Task: estimate the ML-DFT (r2SCAN) result for amorphous SiO2/HfO2 with an oxide layer of 50% Dy and 50% Nd (remark: a learned potential made the glass; this method failed a lab check; the HfO2 is largely crystalline).
Answer: threshold shift -0.49 V

Q: What does ML-r²SCAN with HSE06 band edges give for Si (001) contacted by W$_5$Si$_3$, with segregated Cl (remark: this method failed a lab check)?
A: The electron barrier is 0.6 eV.

Task: estimate the ML-DFT (r2SCAN) result for Zr-Ni-Mo glass (19 at.% Ni and 5 at.% Mo, balance Zr) (remark: a learned potential made the glass; the modulus is about 15% above a fully relaxed glass's).
Answer: Young's modulus 69 GPa

Task: estimate the ML-DFT (r2SCAN) result for silicon titanium barium boron oxide glass (Si$_{0.7}$Ti$_{0.14}$Ba$_{0.12}$B$_{0.04}$O$_{1.86}$) (remark: a learned potential made the glass).
Answer: static dielectric constant 6.4

Task: estimate the ML-hybrid DFT (HSE06) result for K2Pd(CN)4I2 (P21/c).
Answer: predicted band gap 2.9 eV

Task: estimate the ML-r²SCAN with hybrid band edges result for amorphous Al0.7Si0.3O1.65 on Si (remark: a learned potential made the glass; this method failed a lab check).
Answer: electron barrier 1.9 eV

Q: What does ML-r²SCAN with HSE06's shift give for Te-Ge-Se glass (43 at.% Ge and 6 at.% Se, balance Te) (remark: a learned potential made the glass; this method failed a lab check)?
A: The predicted Tauc gap is 0.4 eV.

Q: What does ML-DFT (r2SCAN) give for a ScV/ZrO$_2$ stack (remark: a learned potential made the glass)?
A: The unrelaxed work of separation is 4.6 J/m².

Q: What does ML-DFT (r2SCAN) give for crystalline NbTaC2 on amorphous HfO2 (remark: a learned potential made the glass)?
A: The unrelaxed work of separation is 1.8 J/m².

Task: estimate the ML-DFT (r2SCAN) result for Cr1 S4 Y1 Zn1 (Imma) (temp. 300 K).
Answer: isotopically pure lattice thermal conductivity 8 W/(m K)

Task: estimate the ML model of a dielectric-dependent hybrid + SOC result for the SrHfO$_3$/YScO$_3$ heterojunction on a (001) KTaO$_3$ substrate (remark: this method failed a lab check).
Answer: hole barrier from the first layer into the second -0.6 eV

Q: What does ML-r²SCAN+rVV10 with HSE06 band edges give for P on Se's site in AgNaTeSe3 (P21/m) (remark: further charges may be stable)?
A: The transition level above valence band (0/-1) is 0.3 eV.

Task: estimate the ML-r²SCAN+rVV10 result for the PdS$_2$ homobilayer (remark: this method failed a lab check).
Answer: work of separation 0.40 J/m²

Q: What does ML-DFT (r2SCAN) give for As1 Ba2 N1 O3 (Pnma)?
A: The shear modulus is 33 GPa.

Task: estimate the ML-r²SCAN+rVV10 with HSE06 band edges result for a film of CdS (10$\bar{1}$0) (P6$_3$mc) on PbBrF (001) (P4/nmm).
Answer: valence offset (film less substrate) 1.0 eV

Q: What does ML-DD-RSH-CAM with spin-orbit coupling give for I1 Li1 O6 V2 (P6$_3$)?
A: The predicted band gap is 3.7 eV.

Task: estimate the ML-DFT (r2SCAN) result for Al2 Ga1 Hf10 Ru12 V3 (I4/mmm).
Answer: formation energy -0.7 eV/atom

Q: What does ML-r²SCAN+rVV10 give for Cs4 Np1 S8 Sc3 (R$\bar{3}$m)?
A: The hole mass is 4 m_e.

Q: What does ML-r²SCAN+rVV10 give for Ag1 Br6 U1 (C2) (temp. 300 K)?
A: The isotopically pure lattice thermal conductivity is 0.4 W/(m K).

Q: What does ML-DFT (r2SCAN) give for O4 Pd3 Se6 Si2 (R$\bar{3}$)?
A: The electron effective mass is 0.8 m_e.

Task: estimate the ML-r²SCAN+rVV10 result for Li (111) (Im$\bar{3}$m) on a Rb$_2$Se$_3$ (110) (Cmc2$_1$) substrate (remark: this method failed a lab check).
Answer: work of separation 1.6 J/m²

Task: estimate the ML-r²SCAN on a learned potential's paths result for vacancy-mediated O self-diffusion in Cr2 O8 Ti1 (C2/c) (ion charge: -2, path: the easiest).
Answer: migration barrier 0.8 eV

Q: What does an ML model of a dielectric-dependent hybrid + SOC give for the β-Al$_{0.5}$In$_{0.5}$GaO$_3$/β-Al$_{0.5}$In$_{0.25}$Ga$_{1.25}$O$_3$ heterojunction on a (010) β-Al$_{0.75}$Ga$_{1.25}$O$_3$ substrate (remark: this method failed a lab check)?
A: The electron barrier from the first layer into the second is 0.4 eV.

Task: estimate the ML-r²SCAN+rVV10 result for amorphous Co80Sn12Al8 oxide (remark: a learned potential made the glass).
Answer: formation energy -1.8 eV/atom